Machine-learning estimates, not calculations

| compound | symmetry | system | theory | binding energy of the complex (Ge$_{Ga}^{+}$ + W$_{Ga}^{2+}$ → (Ge$_{Ga}$-W$_{Ga}$)$^{3+}$, positive = bound) [eV] |
|---|---|---|---|---|
| wurtzite GaN | P63mc | Ge on Ga's site next to W on Ga's site | surrogate HSE06 | -0.89 |